In place of calculations or measurements, all entries below give a machine-learned model's estimate of what the named method would yield. Some random noise has been added.

Here the pair binding energy (neutral charge states, negative if unbound) for Sb at a site normally held by Ge and N at an interstitial site in adjacent positions in the SiGe lattice is given by ML-HSE06 as 0.97 eV.
Property: neutral-pair binding energy (positive when the pair is more stable than its separate neutral parts); system: a pair of adjacent defects in SiGe, ordered as zinc blende (the real alloy is random) comprising Re on the Ge sublattice and a single Ba atom replacing Si; ML-HSE06 value: about 2.2 eV.
With the ML-HSE06 functional, the stepwise interstitial binding energy for interstitial Ta trapped by a monovacancy with two Bi substituted in its first shell in silicon (remark: all defects neutral) works out to about 2.0 eV.
If ML-HSE06 is used for P on the Ge sublattice and a substitutional Nb atom on neighbouring sites in germanium, the resulting pair binding energy (neutral charge states, negative if unbound) is 1.2 eV.
For the interstitial-to-cluster binding energy of a vacancy with two Ga on neighbouring lattice sites in germanium after capturing one H atom in an interstitial position (remark: all defects neutral), ML-HSE06 yields 2.0 eV.
ML-HSE06 puts the neutral-state binding energy for the centre in SiGe, ordered as zinc blende (the real alloy is random) resulting from the capture of an interstitial Pt atom by a single Ge vacancy at about 3.9 eV.
ML-HSE06 predicts the binding energy (energy released when two neutral defects form a neutral pair) for a single Pd interstitial directly beside one Li atom in an interstitial position in SiGe (F-43m) to be 0.77 eV.
